Estimates, from a fitted model

Columns: ML-estimated band gap [eV]; ML-estimated highest phonon frequency [THz]; ML-estimated bulk modulus B [gigapascals]
YbSb1.7Sn0.3S4 is 1.1 10 40
Al2Li3O9Rh3 is 2.4 20 150
CCs2La2O2 is 1.5 19 38
AgGaGe2O6 is 3.5 27 120
O5S2Sc2Sr3Zn2 is 3.7 19 90
Cl9Cs3Dy2 is 6.6 8.4 18
BaO7Si2Sr2 is 6.5 30 90
AgCs3Se8Sn3 is 1.8 7.5 16
H13LiNi4Os2 is 2.7 53 100
Cu2ZnSn0.45Si0.55S4 is 2.1 15 80
Cd0.84Zn0.16Te0.96Se0.04 is 1.6 5.4 42
Ce0.05Pr0.95H3O3 is 5.3 110 61
Er0.25Sc0.75HSO5 is 6.0 68 59
CdEuGeO4 is 2.8 22 90
BCsRb2S3 is 3.5 29 15
Nb2Sn0.3Pb0.7O7 is 2.9 27 140
Sr3Ni0.02Mg0.98CoO6 is 1.7 19 120
Tb3CrS6 is 1.4 11 90
Ba3V0.18P2.82ClO10 is 3.3 35 59
As2Na2S6Sn is 1.9 12 24
As4Se7 is 1.9 8.3 17
In15K3Na2S25 is 2.4 11 42
Be0.2Sr0.8S is 3.7 13 58
OPdSe (Pbca, no. 61) is 0.9 16 57
ZnRe1.6I0.4O8 is 3.5 31 28
Ni3Nb2CoO9 is 2.4 24 180
Mg0.49Ga1.51O3 is 5.2 23 170
Be0.53Zn0.47O (P63mc, no. 186) is 5.4 24 170
Ga0.4Cd0.9Sb0.1Te0.6 is 0.9 6.3 39
Ca4Cl2Ge3O9 is 5.0 25 73
ZnCr1.5Ga0.5Se4 (I-42m, no. 121) is 1.2 9.0 68
Sc0.8Te0.2NiSb is 0.32 7.7 100